two-layer NaIO2 slab
functional: ML-r2SCAN+rVV10
remark: this method failed a lab check
work of separation: 0.443 J/m²

two-layer Mo3Se4 slab
functional: ML-r2SCAN+rVV10
remark: this method failed a lab check
work of separation: 0.362 J/m²